Neural-network predictions for known or invented materials (not first-principles results).

Th2N2S (space group Immm) by ML-HSE06 → optical permittivity ε$_{opt}$ 6.48
K2TlNpO5 (space group Immm) by ML-r2SCAN → static dielectric constant ε$_0$ 17.7
CuInGa (space group P4/nmm), (001) surface by ML-r2SCAN → specific surface energy 0.75 J m-2
(201) ZrMgIr surface (space group Pnma) by ML-r2SCAN → work function φ 3.58 eV